Machine-learning estimates, not calculations

Q: What does surrogate HSE06 give for Cl substituting for C beside a B_Si substitution in zinc-blende SiC?
A: The binding energy with pair and constituents neutral is 4.03 eV.

Q: What does ML-HSE06 give for the Al_Ga-Hf_Ga pair in wurtzite GaN?
A: The binding energy of the complex formed via Al_Ga(0) + Hf_Ga(+1) → Al_Ga–Hf_Ga(+1) is 0.02 eV.

Task: estimate the estimated HSE06 result for the nearest-neighbour configuration of one As atom in place of a host Mg atom and F on the O sublattice in rock-salt MgO.
Answer: stabilization energy of the pair in As_Mg(-1) + F_O(+1) → As_Mg–F_O(0) 1.22 eV

Task: estimate the ML-predicted HSE06 result for Si on Be's site next to Zn on Be's site in wurtzite BeO (remark: shallow levels aren't counted).
Answer: -2/-4 ionization level above the VBM 9.13 eV

Task: estimate the estimated HSE06 result for the nearest-neighbour configuration of Mo occupying one W site and one Cu atom in an interstitial position in bulk 2H-WSe2.
Answer: energy gain upon Mo_W(0) + Cu_i(0) → Mo_W–Cu_i(0) -0.08 eV

Task: estimate the ML-HSE06 result for the 1NN complex of one Fe atom in place of a host Al atom with the Be_i defect in α-Al2O3 (remark: shallow levels aren't counted).
Answer: energy of the -1/-2 transition below the conduction band bottom 0.6 eV

Q: What does ML-predicted HSE06 give for Ge at a Ga site beside B substituting for Ga in zinc-blende GaAs?
A: The Fermi-level-dependent binding energy at mid-gap is -0.03 eV.

Q: What does ML-predicted HSE06 give for the K_Hf-Se_O pair in monoclinic HfO2 (remark: shallow levels aren't counted)?
A: The +1/-1 thermodynamic level (from VBM) is 2.29 eV.

Task: estimate the surrogate r2SCAN result for Ge_Ca bound to a nearest-neighbour Ca vacancy [0] in CaF2 (Fm-3m) (fluorite-type).
Answer: migration enthalpy 1.94 eV

Q: What does estimated HSE06 give for the Ni interstitial directly beside one Ge atom in place of a host B atom in hexagonal BN?
A: The defect-pair binding energy for Ge_B(+1) + Ni_i(+1) → Ge_B–Ni_i(+2) is -0.89 eV.

Task: estimate the estimated HSE06 result for an Ag atom occupying a Ti site paired with a Ga atom occupying a Ti site in rutile TiO2.
Answer: binding energy for all-neutral constituents 0.47 eV

Task: estimate the ML-predicted HSE06 result for a complex of substitutional yttrium on the silicon sublattice and a vacant nitrogen site in sinoite (Si2N2O) (remark: shallow levels aren't counted).
Answer: -1/-2 level relative to the VBM 4.84 eV

Q: What does ML-predicted HSE06 give for Al in place of one Ga atom paired with W in place of one Ga atom in monoclinic Ga2O3?
A: The binding energy (positive if they attract) (Al_Ga(0) + W_Ga(+1) → Al_Ga–W_Ga(+1)) is -0.05 eV.

Q: What does ML-HSE06 give for a complex of niobium on the hafnium site and the oxygen vacancy in hafnon, HfSiO4?
A: The binding energy when E_F lies at the conduction band's bottom is -0.25 eV.

Task: estimate the surrogate HSE06 result for Y on La's site next to interstitial Co in hexagonal La2O3.
Answer: pair binding energy at total charge +2 0.23 eV

Task: estimate the ML-predicted HSE06 result for a complex of Be substituting for Sn and a H atom at an interstitial site in α-SnO (P4/nmm).
Answer: binding energy with pair and constituents neutral 0.91 eV

Q: What does ML-estimated r2SCAN give for the +2 state of the Nb interstitial in C (Fd-3m) (diamond-cubic)?
A: The hopping barrier for long-range diffusion is 2.51 eV.

Q: What does estimated HSE06 give for the I_O-Sr_Si complex in α-quartz SiO2 (P3221) (remark: shallow levels aren't counted)?
A: The position of the +1/0 level above the VBM is 2.93 eV.

Q: What does ML-estimated HSE06 give for the nearest-neighbour configuration of the Be_Al substitutional defect and the Li-on-Al substitution in zinc-blende AlAs?
A: The binding energy of the complex formed via Be_Al(-1) + Li_Al(-2) → Be_Al–Li_Al(-3) is -0.76 eV.

Q: What does estimated r2SCAN give for Ta-site S with an adjacent Ta vacancy in bcc Ta?
A: The diffusion barrier is 1.02 eV.

Task: estimate the estimated r2SCAN result for Cu substituting Si and migrating via a Si vacancy, q = +1 in Si (Fd-3m) (diamond-cubic).
Answer: kinetic barrier to long-range diffusion 1.04 eV

Task: estimate the surrogate HSE06 result for the -1 state of Br in interstitial configuration in bulk 2H-WS2.
Answer: migration barrier 1.04 eV

Task: estimate the estimated r2SCAN result for I_N + V_N complex in TaN (P-6m2) (WC-type).
Answer: hopping barrier for long-range diffusion 5.07 eV

Q: What does estimated HSE06 give for the +3 state of interstitial Lu atoms in germanium?
A: The rate-limiting migration barrier is 1.35 eV.

Task: estimate the estimated HSE06 result for substitutional In on the Zr site paired with the Cu_Zr substitutional defect at nearest-neighbour distance in monoclinic ZrO2.
Answer: stabilization energy of the pair in Cu_Zr(-2) + In_Zr(-1) → Cu_Zr–In_Zr(-3) -0.1 eV

Q: What does ML-estimated HSE06 give for substitutional Lu on the Hf sublattice beside Br in place of one O atom in HfZrO4 (Pc) (an ordered alloy)?
A: The charge-neutral pair binding energy is 4.85 eV.

Task: estimate the surrogate r2SCAN result for N_i in the 0 charge state in rutile GeO2.
Answer: rate-limiting migration barrier 1.26 eV

Q: What does ML-HSE06 give for substitutional Ba on the Al sublattice beside As on the N site in wurtzite AlN (P63mc)?
A: The defect-pair binding energy for As_N(+3) + Ba_Al(+1) → As_N–Ba_Al(+4) is 2.4 eV.

Task: estimate the estimated HSE06 result for C in place of one N atom next to a Ga atom occupying a Si site in beta-Si3N4 (P63/m).
Answer: binding energy of the pair in charge state +2 0.69 eV

Task: estimate the ML-r2SCAN result for diffusing Be interstitials in charge state +2 in cuprite Cu2O.
Answer: migration barrier 0.67 eV

Task: estimate the estimated HSE06 result for Ba on Zn's site next to Fe on Zn's site in wurtzite ZnO.
Answer: energy lowering upon pairing, Ba_Zn(0) + Fe_Zn(0) → Ba_Zn–Fe_Zn(0) 0.13 eV

Q: What does estimated HSE06 give for the Bi_Ge-Ga_Si complex in zinc-blende SiGe (an ordered alloy)?
A: The binding energy (positive if they attract) (Bi_Ge(+1) + Ga_Si(-1) → Bi_Ge–Ga_Si(0)) is 0.47 eV.